Surrogate-model predictions for real and hypothetical materials (not calculations):

| crystal | functional | unrelaxed work of separation W_sep [J m⁻²] |
|---|---|---|
| monolayer GaTe on As(01-12) | ML-r2SCAN+rVV10 | 0.28 |
| Zn (0001)–ZrNCl monolayer interface | ML-r2SCAN+rVV10 | 0.31 |
| Cd (0001)–ZrSe3 monolayer interface | ML-r2SCAN+rVV10 | 0.80 |
| V (110)–antimonene monolayer interface | ML-r2SCAN+rVV10 | 1.89 |
| NbS2–ZrSe2 monolayer interface | ML-r2SCAN+rVV10 | 0.27 |
| IrO2 (110)–SnS monolayer interface | ML-r2SCAN+rVV10 | 2.58 |
| Cr (110)–GaTe monolayer interface | ML-r2SCAN+rVV10 | 1.34 |
| IrTe2–HfSe2 monolayer interface | ML-r2SCAN+rVV10 | 0.28 |
| Cu3Au (111)–ZrS3 monolayer interface | ML-r2SCAN+rVV10 | 1.08 |
| CoSi2 (111)–α-In2Se3 monolayer (octahedral In down) interface | ML-r2SCAN+rVV10 | 1.21 |
| monolayer Bi2Se3 on Cu(100) | ML-r2SCAN+rVV10 | 1.52 |
| In (101)–MoS2 monolayer interface | ML-r2SCAN+rVV10 | 0.46 |